# Machine-learning estimates for known or invented materials

Task: estimate the ML-r2SCAN meta-GGA result for Ca2LaAg3 (Cmmm, #65).
Answer: longitudinal sound speed 3.42 km/s

Task: estimate the ML-r2SCAN meta-GGA result for Ca2NiPtN (P4/mmm, #123).
Answer: longitudinal sound speed 4.96 km/s

Task: estimate the ML-r2SCAN meta-GGA result for BaDy3ZnSi2C (P3, #143).
Answer: longitudinal sound speed 4.23 km/s

Q: What does ML-r²SCAN+U give for MgNiFe2Mo2O8 (C2/m)?
A: The longitudinal sound speed is 7.00 km/s.

Q: What does ML-r2SCAN meta-GGA give for Sc2NiAl3 (P6_3/mmc, #194)?
A: The longitudinal sound speed is 7.49 km/s.

Q: What does ML-r2SCAN meta-GGA give for Ca3MnN3 (Cmcm, #63)?
A: The longitudinal sound speed is 7.12 km/s.

Task: estimate the ML-r2SCAN meta-GGA result for Mg2Zr13Sc4Si3Pd3 (P-3m1, #164).
Answer: longitudinal sound speed 5.17 km/s

Task: estimate the ML-r2SCAN meta-GGA result for CuAg9Au2 (P-1, #2).
Answer: longitudinal sound speed 3.63 km/s

Task: estimate the ML-r2SCAN meta-GGA result for Mg4Cu3PdPt6 (C2/m).
Answer: longitudinal sound speed 4.34 km/s

Q: What does ML-r2SCAN meta-GGA give for FeTa2Sb (Ama2)?
A: The longitudinal sound speed is 4.55 km/s.

Q: What does ML-r2SCAN meta-GGA give for KBa2O(PO4) (I4/mcm)?
A: The longitudinal sound speed is 4.72 km/s.

Task: estimate the ML-r2SCAN meta-GGA result for Ca5Bi4 (C2/m, #12).
Answer: longitudinal sound speed 3.21 km/s

Task: estimate the ML-r2SCAN meta-GGA result for Ca4Ir3C5 (C2/m, #12).
Answer: longitudinal sound speed 4.53 km/s

Q: What does ML-r2SCAN meta-GGA give for Ti5Zn2Al (I4/mmm, #139)?
A: The longitudinal sound speed is 6.22 km/s.

Task: estimate the ML-r2SCAN meta-GGA result for Mg12In8Ir5Au25 (I4mm, #107).
Answer: longitudinal sound speed 3.51 km/s

Task: estimate the ML-r²SCAN+rVV10 result for C12H28F12Cu6O4Pb (R-3, #148).
Answer: longitudinal sound speed 3.56 km/s